Output of a DFT surrogate for real and hypothetical materials (not calculations)

crystal  symmetry  system  method  remark  result
Cd₄B₆O₁₃  I4̄3m  -  ML-r2SCAN  -  clamped-ion dielectric permittivity ε(∞) 3.4
junction between MgSeTe (Te content 18.75%) and Al₀.₆₂₅Ga₀.₃₇₅As₀.₄₃₇₅Sb₀.₅₆₂₅ grown on InAs(001)  -  -  ML-HSE06 + spin-orbit coupling  this method failed a lab check  conduction band offset ΔEc (positive if lower in MgSe₀.₈₁₂₅Te₀.₁₈₇₅) 0.0 eV
Ca3PtIn  Cmcm  (111) surface  ML-r²SCAN+rVV10  -  surface energy 0.7 J/m2
olivine magnesium orthogermanate  -  neutral vacancy on the oxygen sublattice (V_{O}), O-rich  ML-r2SCAN  -  ΔEf 4.2 eV
R3̄m MgCN₂ (011̄2) on R3̄m RbLuS₂ (0001)  -  -  ML-r²SCAN+rVV10 with HSE06 band edges  -  valence band offset ΔEv (positive if lower in RbLuS₂) -3.9 eV
YNi₈In₃  R3m  -  ML-r2SCAN  -  modulus of rigidity (G) 56 GPa
Ga9Al3O17  R3m  -  ML-r2SCAN  -  hole effective mass 5 mₑ
Mg₄Mo₂O₉  C2/c  -  ML-r²SCAN+U  -  electron band mass 6 mₑ
CuCd₃I₈  C2/m  -  ML-r²SCAN+rVV10  -  E_form -0.5 eV atom⁻¹
Ca₅Ge₃O₁₁  P1̄  chlorine at the oxygen position (Cl_{O})  ML-HSE06  further charges may be stable  (0/+1) defect level above the top of the valence band 3.8 eV
Re(0001) on TiSi2(111) (C49 structure)  -  -  ML-r²SCAN+rVV10  this method failed a lab check  reversible work per unit area to separate the interface into two free surfaces 4.1 J/m2
Re (0001)–B-terminated rhombohedral MoB2-structured MoB₂ (0001) interface  -  -  ML-r²SCAN+rVV10  this method failed a lab check  reversible work per unit area to separate the interface into two free surfaces 4.8 J/m2
ZnPbSb₂(211) surface  I4̄2d  -  ML-RPBE  -  DFT-RPBE adsorption energy E_ads of H 0.3 eV
Ba₇LaLuCoRh₅(103) surface  I4/mmm  -  ML-r2SCAN  -  carbon adsorption energy calculated with the r²SCAN functional 2.3 eV
Re (0001)–X1 oxyorthosilicate-structured La₂SiO₅ (100) interface  -  -  ML-r²SCAN+rVV10 with HSE06 band edges  -  electron barrier height 2.5 eV
Pb₂La₃Ti₂O₁₀  Pm  -  ML-r²SCAN+U  -  estimated E_gap 0.3 eV
ordered Zn₀.₅Cd₀.₂₅Hg₀.₂₅S  P1̄  sulfur on the mercury site (S_{Hg})  ML-DD-RSH-CAM  further charges may be stable  (0/+1) defect level above the top of the valence band 1.0 eV
ordered Sr₀.₅Ca₀.₅Te₀.₂₅Se₀.₇₅  Fm3̄m  -  ML-G0W0 with spin-orbit coupling  -  estimated E_gap 3.3 eV
antiferroelectric potassium cyanide  -  -  ML-r2SCAN  without LO-TO splitting  top zone-centre optical mode 2177 1/cm
HfO₂/largely disordered BaAu interface  -  -  ML-r2SCAN  a learned potential made the glass; this method failed a lab check  eWF 3.3 eV
a-Mg₂₈Te₂₀Se₄₄S₈ (at.%)  -  -  ML-r²SCAN+rVV10  a learned potential made the glass  energy of formation -0.6 eV atom⁻¹
a-Ta₂O₅–SiO₂–La₂O₃ (44.2 mol% Ta₂O₅, 45 mol% SiO₂, 10.9 mol% La₂O₃)  -  -  ML-r2SCAN  a learned potential made the glass  ΔEf -3.1 eV atom⁻¹
C₄H₅N₃O₅(122̄) surface  P1̄  -  ML-r²SCAN+rVV10  -  surface energy 0.2 J/m2
Pnma HfSi(210) on Cmc21 Si2N2O(110)  -  -  ML-r²SCAN+rVV10  this method failed a lab check  work per unit area to separate the interface into two free surfaces 2.0 J/m2
ZrCoRu₂C  P4/mmm  -  ML-r2SCAN  -  bulk resistivity at room temperature 25 μΩ·cm
Al₀.₅Zr₀.₅O₁.₅N₀.₁₇/GaN insulator-semiconductor interface  -  -  ML-r²SCAN with hybrid band edges  a learned potential made the glass; this method failed a lab check  electron barrier height 1.6 eV
Rh with Hg in solid solution (600 K)  -  -  ML-r2SCAN  -  intergranular segregation free energy -0.7 eV
Sc₃La₃Ru₈Bi₂(101̄2) surface  P6̄m2  -  ML-PBEsol  -  surface energy 1.3 J/m2
titanium ditelluride  P3̄m1  tellurium vacancy (V_{Te}) diffusion, path: the easiest  ML-r²SCAN+rVV10 on a learned potential's paths  -  migration energy barrier 1.1 eV
C2/m ZnV2O6(001) on R-3c AlF3(10-14), fit 2  -  -  ML-r²SCAN+rVV10  this method failed a lab check  work per unit area to separate the interface into two free surfaces 1.0 J/m2
SrSi₂SnC₂  P1̄  -  ML-HSE06  -  clamped-ion dielectric permittivity ε(∞) 10
Fe₇AlO₁₂(001) surface  P1̄  from the bulk band edges  ML-r2SCAN  -  E_vac − E_VBM 6.1 eV